formula, space group, functional, valence band maximum below the vacuum level [eV]
(1 1 0)-oriented ZnSiH4F2 surface, P-1, ML-r2SCAN, 7.5